Estimated by a model fitted to DFT

According to ML-predicted HSE06, nitrogen on the oxygen site beside silver on the indium site in bixbyite In2O3 (remark: shallow levels aren't counted) has a +3/+2 ionization level above the VBM of 1.23 eV.

According to surrogate HSE06, the Sn_Al-Al_i pair in α-Al2O3 (R-3c) has a binding energy for all-neutral constituents of 4.31 eV.